Machine-learning estimates, not calculations

| compound | method | remark | work of separation [J/m²] |
|---|---|---|---|
| cubic YSe(100) on top of zircon-type ZrSiO4(110) | ML-estimated r2SCAN+rVV10 | this method failed a lab check: work of separation | 0.9 |
| hexagonal Ti(0001) on top of rhombohedral YOF(01-12) | ML-estimated r2SCAN+rVV10 | this method failed a lab check: work of separation | 1.7 |
| α-W(111) on top of cubic CdSe(111)A | ML-estimated r2SCAN+rVV10 | this method failed a lab check: work of separation | 2.3 |
| film of TiAl(101) on Si-ended V3Si(111) (A15 type) | ML-estimated r2SCAN+rVV10 | this method has passed no lab check, and failed one on pairs that react | 3.5 |
| orthorhombic ZrSi(010) on top of orthorhombic perovskite SrNbO3(101) | ML-estimated r2SCAN+rVV10 | - | 1.7 |
| Pm-3m PdCu3(110) on Fm-3m DyH2(110) | ML-estimated r2SCAN+rVV10 | - | 2.8 |
| hexagonal WC(10-11) on top of face-centered cubic Ag(111) | ML-estimated r2SCAN+rVV10 | - | 2.7 |
| orthorhombic PdF4(100) on top of cubic CdTe(111)A | ML-estimated r2SCAN+rVV10 | - | 3.1 |
| rhombohedral KErS2(10-11) on top of trigonal MgI2(0001) | ML-estimated r2SCAN+rVV10 | - | 0.2 |
| antifluorite Na2O(111) on top of orthorhombic Au2O3(010) | ML-estimated r2SCAN+rVV10 | - | 1.7 |
| Fd-3m PrPt2(111) on Cmc21 Mg2PN3(100) | ML-estimated r2SCAN+rVV10 | this method failed a lab check: work of separation | 2 |
| hexagonal CuS(0001) on top of tetragonal CuAlS2(101) | ML-estimated r2SCAN+rVV10 | this method failed a lab check: work of separation | 0.7 |